- trigonal Sr2OS [P3_121]: ML-r2SCAN+rVV10 bulk modulus K 56 GPa
- InSe(0001) [P-6m2]/PbSe(110) [Fm-3m] interface: ML-r2SCAN+rVV10 with HSE06 band edges valence band offset (film relative to the substrate) -0.96 eV
- tetragonal La2MgPt4Si3 [P-4m2]: ML-r²SCAN bulk modulus K 135 GPa
- tetragonal ordered Mg1.5Zn0.5Ir [P4/mmm]: ML-r²SCAN plasma energy 5.65 eV